Machine-learning estimates, not calculations

| formula | theory | remark | ideal work of separation [J/m2] |
|---|---|---|---|
| Re(0001) on TeO2(101) (paratellurite structure) | estimated r2SCAN+rVV10 | this method failed a lab check: a work of adhesion's change between two substrates | 1.59 |
| gallium phosphide (100)/aluminum phosphide (100) | estimated r2SCAN+rVV10 | - | 2.38 |